{"compound": "CaMgF4", "space_group": "C2/c", "system": "(021) surface", "method": "ML-r2SCAN meta-GGA", "VBM depth below vacuum [eV]": 8.53}
{"compound": "Cu1 H4 O1 Te1", "space_group": "Cc", "method": "ML-r2SCAN+rVV10", "B_0 [GPa]": 24.2}
{"compound": "a-Al2O3 covered by PtLa", "method": "ML-r2SCAN meta-GGA", "remark": "a learned potential made the glass; this method failed a lab check", "gate electrode EWF [eV]": 3.39}
{"compound": "Ag2 B3 Pt9 Sn1", "space_group": "Amm2", "method": "ML-r2SCAN meta-GGA", "B_0 [GPa]": 204}
{"compound": "Mn2 N6 Y3", "space_group": "I4/mmm", "method": "ML-HSE06 hybrid DFT", "predicted energy band gap [eV]": 0.00}
{"compound": "Ge1 Pd2 Sb1 Sr1", "space_group": "P4/nmm", "method": "ML-r2SCAN meta-GGA", "predicted energy band gap [eV]": 0.00}
{"compound": "Si1 Sn2 Te6", "space_group": "C2/c", "method": "ML-r2SCAN and r2SCAN+rVV10", "static dielectric constant κ": 16.9}
{"compound": "Ga impurity in Pt at T = 450 K", "method": "ML-r2SCAN meta-GGA", "grain boundary segregation free energy [eV]": -0.12}
{"compound": "Ni(001) on Ti-ended Ti5Si3(0001) (Mn5Si3 structure)", "method": "ML-r2SCAN+rVV10", "remark": "this method failed a lab check", "W_sep [J/m²]": 4.45}
{"compound": "Cr", "space_group": "Im-3m", "system": "isolated Sc solute atom", "method": "ML-r2SCAN meta-GGA", "solution enthalpy referenced to the pure solute element [eV]": 1.50}
{"compound": "Ca2 Li1 N8 Na1 Re2 Sr2", "space_group": "P21", "method": "ML-HSE06 hybrid DFT", "optical permittivity ε_opt": 4.59}
{"compound": "a-SiO2 covered by Bi3Ta", "method": "ML-r2SCAN meta-GGA", "remark": "a learned potential made the glass; this method failed a lab check", "gate electrode EWF [eV]": 4.11}
{"compound": "Au", "space_group": "I4/mmm", "system": "isolated As solute atom", "method": "ML-r2SCAN meta-GGA", "solution enthalpy referenced to the pure solute element [eV]": 0.91}
{"compound": "VPt3 on GaN(000-1)", "method": "ML-r2SCAN with HSE06 band edges", "remark": "this method failed a lab check", "n-type Schottky barrier [eV]": 1.34}
{"compound": "Cs1 Mo4 Se8", "space_group": "Imm2", "method": "ML-r2SCAN meta-GGA", "effective mass of holes [m₀]": 3.9}
{"compound": "a-HfO2 covered by crystalline MoTa, with 4.5 interfacial O atoms per nm²", "method": "ML-r2SCAN meta-GGA", "remark": "a learned potential made the glass", "unrelaxed work of adhesion [J/m²]": 2.93}
{"compound": "C4 Pt2 Ti5", "space_group": "P-3m1", "method": "ML-r2SCAN, quasi-harmonic to first order", "direction-averaged linear expansion coefficient α_L(300 K) computed with the r2SCAN functional [×10⁻⁶ K⁻¹]": 7.7}
{"compound": "Al2 Te6 Zr1", "space_group": "C2/m", "method": "ML-HSE06 hybrid DFT", "predicted energy band gap [eV]": 0.39}
{"compound": "glassy Si0.68Al0.2In0.12O1.84", "method": "ML-r2SCAN+rVV10", "remark": "a learned potential made the glass", "Young's modulus (Y) [GPa]": 73}
{"compound": "H5 Mn1 S2", "space_group": "I4mm", "method": "ML-r2SCAN meta-GGA", "formation energy [eV per atom]": -0.31}
{"compound": "Im-3m Nb(110) on a R-3m CuAlO2(01-12) substrate", "method": "ML-r2SCAN+rVV10 with HSE06 band edges", "remark": "this method failed a lab check", "n-type Schottky barrier [eV]": 1.44}
{"compound": "Cu4 Hf1 Pd1", "space_group": "F-43m", "method": "ML-r2SCAN meta-GGA", "plasma frequency [eV]": 3.27}
{"compound": "Hf impurity in Ni at T = 750 K", "method": "ML-r2SCAN meta-GGA", "grain boundary segregation free energy [eV]": -0.88}
{"compound": "Ge7 Mg4 Sc2 Sn2 Y3", "space_group": "P4mm", "method": "ML-r2SCAN meta-GGA", "plasma frequency [eV]": 3.50}
{"compound": "Fe2 Mg2 O5", "space_group": "Pnma", "system": "point defect V(Mg)^×, Mg-rich conditions", "method": "ML-r2SCAN+U", "ΔE_f [eV]": 7.52}
{"compound": "GaN channel with an a-Al0.8La0.2S1.09N0.27 dielectric", "method": "ML-r2SCAN with hybrid band edges", "remark": "a learned potential made the glass; this method failed a lab check", "conduction-band offset (insulator minus the semiconductor) [eV]": 1.70}
{"compound": "Ge1 Mg1 O3", "space_group": "R-3", "system": "point defect Ge(Mg), growth conditions most conducive to defect formation", "method": "ML-r2SCAN with HSE06 band edges", "remark": "further charges may be stable", "defect formation energy at mid-gap [eV]": 0.27}
{"compound": "K1 O8 P3", "space_group": "P-3", "method": "ML-r2SCAN+U", "CBM effective mass [m₀]": 0.59}
{"compound": "Ga(010)/spinel-type MgAl2O4(001) interface", "method": "ML-r2SCAN+rVV10 with HSE06 band edges", "n-type Schottky barrier [eV]": 3.75}
{"compound": "ZnY2Se4", "space_group": "I-4", "system": "interstitial Y, in the growth that favours it most", "method": "ML-r2SCAN with HSE06 band edges", "remark": "further charges may be stable", "defect formation energy at mid-gap [eV]": 1.40}
{"compound": "N in W at 600 K", "method": "ML-r2SCAN meta-GGA", "grain boundary segregation free energy [eV]": -2.84}
{"compound": "amorphous As53Ge12Sb19Se16", "method": "an ML model of a learned potential", "density [g cm⁻³]": 5.04}